For intermetallic TiAl<sub>8</sub>Co<sub>4</sub>: ML-estimated shear modulus ≈ 70 GPa
ZnCrNi has an ML-estimated modulus of rigidity of 54 GPa at room temperature.